Estimated by a model fitted to DFT

crystal & theory & remark & work of separation [J/m²] \\
\hline
bcc tungsten(100) deposited on copper(I) chloride (110) & ML-estimated r2SCAN+rVV10 & this method failed a lab check: work of separation & 2.5 \\
zinc tungstate (110) deposited on hexagonal zinc sulfide (0001)A & ML-estimated r2SCAN+rVV10 & - & 1 \\